formula & theory & remark & ideal work of separation (W$_{sep}$) [J m⁻²] \\
\hline
Sc(0001) on MgB2(10−11) (aluminium diboride structure) & ML-r2SCAN+rVV10 & this method failed a lab check & 3.12 \\
chromium(110) on Ti-terminated titanium tin carbide (0001) & ML-r2SCAN+rVV10 & this method failed a lab check & 4.43 \\
AgMg(110) on lanthanum oxyorthosilicate ($\bar{1}$01) & ML-r2SCAN+rVV10 & this method failed a lab check & 0.95 \\
scandium(0001) on rutile-structured titanium dioxide (110) & ML-r2SCAN+rVV10 & this method failed a lab check & 3.88 \\